Estimated by a model fitted to DFT

{"formula": "I4/mmm Pt2Si(101) on P-3m1 Sc2C(01-11)", "xc": "estimated r2SCAN+rVV10", "ideal work of separation (W_sep) [J/m²]": 3.02}